# Properties predicted by machine learning for materials that may not exist (not simulated directly)

When Li2MgGeP2W3O18 in P3 is calculated with ML-r2SCAN, the magnetic moment is 0.000 μB per atom.